Machine-learning estimates, not calculations

* monoclinic HfO2, P_Hf-Te_O pair: surrogate HSE06 binding energy when E_F lies at the conduction band's bottom 1.6 eV